- melt-quenched amorphous Ge0.12Se0.2S0.68: ML-r²SCAN (remark: a learned potential made the glass) static dielectric constant ε_0 5.43
- melt-quenched amorphous Ga0.31As0.35S0.34: ML-r²SCAN (remark: a learned potential made the glass) static dielectric constant ε_0 12.8
- melt-quenched amorphous aluminum hafnium silicon oxynitride (Hf/(Al+Hf+Si) = 0.33, Si/(Al+Hf+Si) = 0.27, N/(N+O) = 0.1): ML-r²SCAN (remark: a learned potential made the glass) static dielectric constant ε_0 10.6
- melt-quenched amorphous N-C-Si (37 at.% C and 23 at.% Si, balance N, density 3.017 g/cm³): ML-r²SCAN (remark: a learned potential made the glass) static dielectric constant ε_0 9.6